Neural-network predictions for materials that may not exist (not first-principles results).

We ran ML-DFT (r2SCAN) on Rh3IrB4 in Pmmm, #47 and found that its Poisson ratio is 0.345.
We ran ML-DFT (r2SCAN) on Mg3Cu3Au8 in P4mm and found that its Poisson ratio is 0.391.
We ran ML-DFT (r2SCAN) on SrAg4As2 in R-3m and found that its Poisson ratio is 0.379.
When La6In3GaCo11 in Pmma, #51 is calculated with ML-DFT (r2SCAN), the Poisson ratio is 0.319.
When Sr6ScAl3In8Au2 in P4mm, #99 is calculated with ML-DFT (r2SCAN), the Poisson ratio is 0.258.
When NdCoRh in P4/nmm, #129 is calculated with ML-DFT (r2SCAN), the Poisson ratio is 0.364.
We ran ML-DFT (r2SCAN) on MoCo2 in Cmcm, #63 and found that its Poisson ratio is 0.288.
When Hf2USi3IrPt in P-3m1, #164 is calculated with ML-DFT (r2SCAN), the Poisson ratio is 0.285.
When LaMg4Zr3Ga in P4mm, #99 is calculated with ML-DFT (r2SCAN), the Poisson ratio is 0.273.
We ran ML-DFT (r2SCAN) on SrPd2SnGa in I4mm, #107 and found that its Poisson ratio is 0.372.
We ran ML-DFT (r2SCAN) on VPd3Pt2 in P-6m2, #187 and found that its Poisson ratio is 0.355.
We ran ML-r2SCAN+rVV10 on Ta3Ga3AsSe9 in C2/m, #12 and found that its Poisson ratio is 0.250.
When Na2Mg(CO3)2 in R-3m, #166 is calculated with ML-DFT (r2SCAN), the Poisson ratio is 0.288.
When La2Ni6Ca in R-3m, #166 is calculated with ML-DFT (r2SCAN), the Poisson ratio is 0.349.
We ran ML-DFT (r2SCAN) on ordered Sr3.5Ca0.5OsO6 in R32, #155 and found that its Poisson ratio is 0.282.
We ran ML-DFT (r2SCAN) on VMoIrTi in Pmmm, #47 and found that its Poisson ratio is 0.297.
When Ba2Mg4GaFe8 in P2/m, #10 is calculated with ML-DFT (r2SCAN), the Poisson ratio is 0.270.
When CaRh5Si in P4/mmm, #123 is calculated with ML-DFT (r2SCAN), the Poisson ratio is 0.325.
When La2AuZn2 in C2/m, #12 is calculated with ML-DFT (r2SCAN), the Poisson ratio is 0.380.
When LiAuBi in F-43m, #216 is calculated with ML-DFT (r2SCAN), the Poisson ratio is 0.392.
We ran ML-DFT (r2SCAN) on La4Nb5GaFeCoPb2 in P-4m2, #115 and found that its Poisson ratio is 0.329.
We ran ML-DFT (r2SCAN) on Ca4Sn3Ru3Pt2Au10 in P1, #1 and found that its Poisson ratio is 0.358.
We ran ML-DFT (r2SCAN) on Ta10Nb3Pt7 in P63/mmc and found that its Poisson ratio is 0.317.
When ordered In0.25Ga0.75Ag5Te0.75Se0.25 in P-3m1, #164 is calculated with ML-DFT (r2SCAN), the Poisson ratio is 0.388.
We ran ML-DFT (r2SCAN) on Al2Hf2O7 in Fd-3m, #227 and found that its Poisson ratio is 0.276.
When Ca4P2Se in I4_1/amd, #141 is calculated with ML-r2SCAN+rVV10, the Poisson ratio is 0.299.
When La3CuO5 in C2/m, #12 is calculated with ML-DFT (r2SCAN), the Poisson ratio is 0.347.
When SrAg2AuBi in Imm2 is calculated with ML-DFT (r2SCAN), the Poisson ratio is 0.396.
When Sc16Si16B8Ir35Pd5 in P4/mmm, #123 is calculated with ML-DFT (r2SCAN), the Poisson ratio is 0.290.
When Ba2CaSnN in P4/mmm, #123 is calculated with ML-r2SCAN+rVV10, the Poisson ratio is 0.248.
When La4Y3AlIn2 in P4mm is calculated with ML-DFT (r2SCAN), the Poisson ratio is 0.263.
We ran ML-DFT (r2SCAN) on BaSrGe in Pnma, #62 and found that its Poisson ratio is 0.263.